{"compound": "melt-quenched amorphous Nb₀.₅₁Hf₀.₄₁Ta₀.₀₈O₂.₂₉₅", "method": "ML-r²SCAN+rVV10", "remark": "a learned potential made the glass", "Young's modulus [GPa]": 95}
{"compound": "amorphous Zr94Al6 oxynitride with 70% N", "method": "ML-r²SCAN+rVV10", "remark": "a learned potential made the glass", "Young's modulus [GPa]": 154}
{"compound": "melt-quenched amorphous Mo₀.₄₉H₀.₅₁ (mass density 1.718 g cm⁻³)", "method": "ML-r²SCAN+rVV10", "remark": "a learned potential made the glass", "Young's modulus [GPa]": 127}
{"compound": "melt-quenched amorphous ZnOxNy (O:N = 81:19)", "method": "ML-r²SCAN+rVV10", "remark": "a learned potential made the glass", "Young's modulus [GPa]": 89}
{"compound": "melt-quenched amorphous B-H-N-C (31 at.% H, 13 at.% N and 10 at.% C, balance B, mass density 2.002 g cm⁻³)", "method": "ML-r²SCAN+rVV10", "remark": "a learned potential made the glass", "Young's modulus [GPa]": 184}
{"compound": "melt-quenched amorphous Ti₀.₄₄Si₀.₂₉Y₀.₂₇O₁.₈₆₅", "method": "ML-r²SCAN+rVV10", "remark": "a learned potential made the glass", "Young's modulus [GPa]": 102}
{"compound": "melt-quenched amorphous Ti₀.₅₆Si₀.₂₈Ga₀.₀₉Mg₀.₀₇O₁.₈₈₅", "method": "ML-r²SCAN+rVV10", "remark": "a learned potential made the glass", "Young's modulus [GPa]": 96}
{"compound": "melt-quenched amorphous Nb₀.₇₄Al₀.₁₇Mg₀.₀₉O₂.₁₉₅", "method": "ML-r²SCAN+rVV10", "remark": "a learned potential made the glass", "Young's modulus [GPa]": 78}
{"compound": "amorphous Sb68Zn18In14 oxide", "method": "ML-r²SCAN+rVV10", "remark": "a learned potential made the glass", "Young's modulus [GPa]": 95}
{"compound": "amorphous Co70Ta11Y11B8", "method": "ML-r²SCAN", "remark": "a learned potential made the glass; the modulus is about 15% above a fully relaxed glass's", "Young's modulus [GPa]": 123}
{"compound": "amorphous Sn55Ga26Hf19 oxide", "method": "ML-r²SCAN+rVV10", "remark": "a learned potential made the glass", "Young's modulus [GPa]": 134}
{"compound": "amorphous As77Zn23 oxynitride with 13% N", "method": "ML-r²SCAN+rVV10", "remark": "a learned potential made the glass", "Young's modulus [GPa]": 56}
{"compound": "melt-quenched amorphous SiBOxNy (Si:B = 93:7, O:N = 83:17)", "method": "ML-r²SCAN+rVV10", "remark": "a learned potential made the glass", "Young's modulus [GPa]": 86}
{"compound": "melt-quenched amorphous Al₀.₄₈Hf₀.₃₂La₀.₂O₁.₆₆", "method": "ML-r²SCAN+rVV10", "remark": "a learned potential made the glass", "Young's modulus [GPa]": 124}
{"compound": "melt-quenched amorphous Si₀.₄₃Ge₀.₂₄Al₀.₂B₀.₁₃O₁.₈₃₅", "method": "ML-r²SCAN+rVV10", "remark": "a learned potential made the glass", "Young's modulus [GPa]": 58}
{"compound": "amorphous Mn62Hf38 oxynitride with 40% N", "method": "ML-r²SCAN+rVV10", "remark": "a learned potential made the glass", "Young's modulus [GPa]": 112}